Cu(001) bonded to MgSiN₂(010) (β-NaFeO2 structure) / ML-r²SCAN+rVV10 (remark: this method failed a lab check) / work of separation: 1.65 J/m²
Hg₅Te₄O (#160) / ML-HSE / estimated band gap: 0.00 eV
Al₂O₂Te (#139), O-site Cl (Cl_{O}) / ML-HSE (remark: further charges may be stable) / transition level above valence band (+1/0): 1.05 eV
cubic MgSe₂(100) on a trigonal CaZn₂P₂(0001) substrate / ML-r²SCAN+rVV10 (remark: this method failed a lab check) / work of separation: 0.55 J/m²
film of Ba₃Au on a-ZrO₂, with 7 interfacial O atoms per nm² / ML-r²SCAN (remark: a learned potential made the glass; this method failed a lab check) / effective work function: 3.64 eV
CuZn2 (Cmmm), (311) surface / ML-r²SCAN / surface energy: 1.16 J/m²
yttrium nickel boride (Y₂Ni₂₁B₆) (#225) / ML-r²SCAN / plasma frequency: 2.81 eV
amorphous Ti59Ta36Zr5 oxide / ML-r²SCAN+rVV10 (remark: a learned potential made the glass) / Young's modulus: 108 GPa
dinickel silicide (Ni₂Si) (#140), (100) slab / an ML model of the study of adsorption in HSE06 (starting from r²SCAN's structures) / adsorption energy of CO by HSE06: -1.71 eV
magnesium cobalt nickel carbide (MgCoNi₂C) (#164) / ML-r²SCAN / shear modulus: 71 GPa
rhombohedral Ti₂O₃(011̄2) contact to rocksaline MgMoN₂(0001) / ML-r²SCAN+rVV10 with HSE06 band edges (remark: this method failed a lab check) / electron barrier: 1.45 eV
sodium lithium molybdenum oxide (NaLiMoO₃) (#4) / ML-HSE / estimated band gap: 1.72 eV
C₆H₆CdN₄O₄ (#2) / ML-r²SCAN+rVV10 / hole mass: 8.7 m_e
Ti2Rh5Pd (Pbam) / ML-r²SCAN / plasma frequency: 4.91 eV
RuSiP₃O₁₁(112̄6) surface (#167), from the bulk band edges / ML-r²SCAN / ionization energy: 7.17 eV
Cs2SiGe3S10 (P-1) / ML-DD-r²SCANH with spin-orbit coupling / estimated band gap: 4.25 eV
Bi₇Ga₇AlLaTe₈O₄₈ (#5) / ML-HSE / electronic permittivity: 4.38
manganese monotelluride (MnTe) (#225), (100) slab / ML-r²SCAN+U+rVV10 / ionization energy: 4.66 eV
La-Ta-Au compound LaTa₂Au₂ (#139) / ML-r²SCAN / formation energy: -0.31 eV per atom
Ho₆C₃O₂(101̄) surface (#12) / ML-r²SCAN / work function: 2.57 eV
cobalt tin carbide (CoSn₃₅C₃₆) (#156) / ML-r²SCAN / formation energy: 0.26 eV per atom
gallium zirconium oxide (Ga₂ZrO₅) (#58) / ML-r²SCAN / mean lattice thermal conductivity with one isotope of each element at 300 K by the Boltzmann equation in r2SCAN: 2.72 W/(m K)
ScSbSe3 (R3m), Sb vacancy / ML-r²SCAN+rVV10 with HSE06 band edges (remark: further charges may be stable) / transition level above valence band (+1/0): 0.01 eV
Ni-Zn compound Ni₃Zn (#63), (011) slab / ML-r²SCAN / work function: 4.59 eV